| Formula | Space group | System | Theory | Remark | Result |
|---|---|---|---|---|---|
| Bi$_{4}$CoFe$_{3}$O$_{12}$ (bismuth cobalt iron oxide) | P1 | - | ML-r²SCANh | - | electronic permittivity 6.34 |
| Rb$_{7}$ScAs$_{3}$H$_{5}$Se$_{7}$ | P-6 | - | ML-DFT-r2SCAN | - | electronic permittivity by r2SCAN 3.79 |
| CuPd(110) on YF3(001) (β-YF3 structure) | - | - | ML-r²SCAN+rVV10 with HSE06 band edges | - | electron barrier 4.82 eV |
| Zr$_{3}$Sb$_{2}$N$_{2}$ | R-3m | (01-15) face | ML-DFT-r2SCAN | - | work function 4.00 eV |
| amorphous Sn53Te35Ga12 oxide | - | - | ML-DFT-r2SCAN | a learned potential made the glass | static dielectric constant 15.1 |
| Ba$_{3}$W$_{2}$O$_{7}$ (barium tungsten oxide) | I4/mmm | (001) face | ML-DFT-r2SCAN | - | surface energy 0.47 J/m2 |
| BaLaCuO$_{2}$(AlO$_{3}$) | P4bm | T = 300 K | ML-DFT-r2SCAN | - | isotopically pure lattice thermal conductivity 3.6 W/(m K) |
| AlScZn2Se5 | R3m | - | ML-DFT-r2SCAN | - | shear modulus 25.2 GPa |
| BiInHf$_{2}$O$_{8}$ (bismuth indium hafnium oxide) | P2 | - | ML-DFT-r2SCAN | - | hole mass 3.7 m_e |
| Sb(0001) on Mo-ended Mo3Si(001) (A15 structure) | - | - | ML-r²SCAN+rVV10 | this method failed a lab check | work of separation 1.90 J/m² |
| GaRhSiO5 | Pnma | - | ML-DFT-r2SCAN | - | bulk modulus 155 GPa |
| Mg$_{2}$SiTe$_{4}$ | I-42m | - | ML-r²SCAN+rVV10 | - | mean electron effective mass 0.66 m_e |
| P-31m CaSb$_{2}$O$_{6}$(10-12) with an Immm Rb$_{2}$PtS$_{2}$(001) overlayer | - | - | ML-r²SCAN+rVV10 with HSE06 band edges | - | valence offset (film less substrate) 3.97 eV |
| Mg(0001) on AlF3(11−20) (rhombohedral trifluoride structure) | - | - | ML-r²SCAN+rVV10 | this method failed a lab check | work of separation 0.37 J/m² |
| Ba$_{4}$Sn$_{2}$Ge$_{7}$WF$_{33}$ | P2 | - | ML-DFT-r2SCAN | - | bulk modulus 23.4 GPa |
| TiVInC (titanium vanadium indium carbide) | P4/nmm | - | ML-DFT-r2SCAN | - | shear modulus 82 GPa |